{"compound": "Ta5CuRh4", "space_group": "Cmce", "method": "ML-r²SCAN", "maximum Drude plasma frequency [eV]": 5.6}
{"compound": "VNiPtO6 (vanadium nickel platinum oxide)", "space_group": "P4_2nm", "method": "ML-r²SCAN", "maximum Drude plasma frequency [eV]": 0.9}
{"compound": "Ca8Ge7PO24", "space_group": "P-1", "method": "ML-r²SCAN", "maximum Drude plasma frequency [eV]": 2.0}
{"compound": "intermetallic Ni2RhPd5", "space_group": "Pbam", "method": "ML-r²SCAN", "maximum Drude plasma frequency [eV]": 5.7}